Estimates, from a fitted model

compound | ML-estimated bandgap [electron-volts]
Bi0.86Sb1.14Te3 = 0.16
PdScSbS6 = 1.06
Al0.1Fe0.9GeF6 = 4.09
Sn0.44Ca0.56O = 2.68
SrNi(SiO3)2 = 4.71
GeSiS3 = 2.71
KSm5S8 = 2.34
SrMgSiSe4 = 3.21